Compound	Theory	Remark	Result
NaNbO3/BaZrO3 on KTaO3(001)	an ML model of a dielectric-dependent hybrid + spin-orbit coupling	this method failed a lab check	conduction band offset of BaZrO3 with respect to NaNbO3 1.76 eV
K0.5Na0.5SbO3/BaSnO3 interface, strained to PbSnO3 (001)	an ML model of a dielectric-dependent hybrid + spin-orbit coupling	this method failed a lab check	conduction band offset of BaSnO3 with respect to K0.5Na0.5SbO3 1.36 eV